Machine-learning estimates, not calculations

Calculations on Fm-3m Pd(100) on Fd-3m Ge(110) with ML-r²SCAN+rVV10 (remark: this method failed a lab check: work of separation) yield a work of separation of 3.9 J/m^2.

With ML-r²SCAN+rVV10, we obtain for VFeSb (110) on a Ba2CaWO6 (112) substrate a work of separation of 1.94 J/m^2.

Calculations on Co(0001) on WC-ended W2C(110) (ζ-Fe2N structure) with ML-r²SCAN+rVV10 (remark: this method has passed no lab check, and failed one on pairs that react) yield a work of separation of 4.29 J/m^2.

Calculations on NdGa2 (0001) on a VIr3 (100) substrate with ML-r²SCAN+rVV10 yield a work of separation of 4.21 J/m^2.

With ML-r²SCAN+rVV10, we obtain for tetragonal MoO2 (100) on a Na2PtO2 (011) substrate (remark: this method failed a lab check: work of separation) a work of separation of 0.99 J/m^2.

With ML-r²SCAN+rVV10, we obtain for InSiTe3 (0001) on a Ge2Sb2Te5 (0001) substrate a work of separation of 0.36 J/m^2.

With ML-r²SCAN+rVV10, we obtain for the SrF2 (111)–Pb (001) interface (remark: this method failed a lab check: a work of adhesion's change between two substrates) a work of separation of 0.26 J/m^2.

With ML-r²SCAN+rVV10, we obtain for tetragonal ZrO2 (100) on a Sr2SnS4 (010) substrate a work of separation of 0.93 J/m^2.

Calculations on BAs (110) on a SnSe (100) (Pnma) substrate with ML-r²SCAN+rVV10 yield a work of separation of 0.4 J/m^2.

With ML-r²SCAN+rVV10, we obtain for PrCd (100) on a SrAgP (10-10) substrate (remark: this method failed a lab check: work of separation) a work of separation of 1.54 J/m^2.

With ML-r²SCAN+rVV10, we obtain for W5Si3 (110) on a HfB2 (10-11) substrate a work of separation of 3.66 J/m^2.

With ML-r²SCAN+rVV10, we obtain for LaCd (111) on a NbPd3 (001) substrate a work of separation of 2.78 J/m^2.

Calculations on TaS2 (0001) on a Ge (111) substrate with ML-r²SCAN+rVV10 (remark: this method failed a lab check: work of separation) yield a work of separation of 1.05 J/m^2.

With ML-r²SCAN+rVV10, we obtain for Ti6O (0001) on a GdAlO3 (110) substrate (remark: this method failed a lab check: work of separation) a work of separation of 3 J/m^2.

Calculations on TiAl3 (112) on a Mg (10-10) substrate with ML-r²SCAN+rVV10 yield a work of separation of 1.8 J/m^2.

With ML-r²SCAN+rVV10, we obtain for Ni (111) on an AlSb (110) substrate (remark: this method failed a lab check: work of separation) a work of separation of 2.26 J/m^2.